Calculated results with some random noise added

[approximate HSE06] monoclinic HfO2 in P21/c, #14, O-site vacancy next to Sc incorporated on the Hf sublattice: Eb for Sc(Hf)[0] + V(O)[+2] ⇌ (Sc(Hf)-V(O))[+2] (> 0 is attractive) = 0.17 eV